ML-DFT-r2SCAN gives the (111) surface of KAsO3 (Fd-3m) a specific surface energy of 0.50 J/m2.
an ML model of a dielectric-dependent hybrid with spin–orbit coupling predicts that the β-Ga2O3/β-Al1.5Ga0.5O3 heterojunction on β-Al0.25Ga1.75O3(001) (remark: this method failed a lab check) has a conduction band offset of β-Al1.5Ga0.5O3 with respect to β-Ga2O3 of 1.30 eV.